Crystal	Symmetry	Method	Result
Mg2Zn2NiO5	R-3m, No. 166	ML-r2SCAN+U	lead of parallel spins over the best other order -9 meV per magnetic atom
NaMgPS4	I-4, No. 82	ML-DFT (r2SCAN)	hole mass (in the ab plane) 3.12 m_e
Al2Pt6Si3	P-62m, No. 189	ML-DFT (r2SCAN)	interband ε2 (0.5 eV) 38.8
Ti5Pd3	P4/mmm, No. 123	ML-DFT (r2SCAN)	mean interband ε2 from 800 to 2500 nm 41.6